Learned estimates of DFT results:

ML-r2SCAN run on lanthanum selenate (La₂(SeO₄)₃) (space group R-3c, no. 167) finished: ε(0) = 7
ML-PBE0 run on RbSbO₃ (space group C2/m, no. 12) finished: ε(0) = 9
ML-r2SCAN run on Ge2B9As4Pt2F (space group P1) finished: ε(0) = 15
ML-r2SCAN+U and HSE06 run on Na₂Ni(SeO₄)₂ (space group P2₁, no. 4) finished: ε(0) = 7
ML-r2SCAN run on Na₂ZnF₄ (space group P2₁/c, no. 14) finished: ε(0) = 7
ML-r2SCAN+rVV10 and HSE06 run on MgN₄H₈Cl₂ (space group C2/m, no. 12) finished: ε(0) = 5.1
ML-PBEsol+U run on SrDy2Al2O7 (space group I4/mmm) finished: ε(0) = 22
ML-r2SCAN+U and HSE06 run on GaCrF₆ (space group R-3, no. 148) finished: ε(0) = 5.5
ML-r2SCAN and r2SCAN+rVV10 run on BaAg₂GeSeS₃ (space group P1, no. 1) finished: ε(0) = 12
ML-PBEsol+U run on AgVAsO₆ (space group C2/c, no. 15) finished: ε(0) = 24
ML-r2SCAN and r2SCAN+rVV10 run on Bi₂S(SeS₃)₂ (space group Pba2, no. 32) finished: ε(0) = 23
ML-r2SCAN and HSE06 run on LiUO₂(BO₃) (space group P-1, no. 2) finished: ε(0) = 8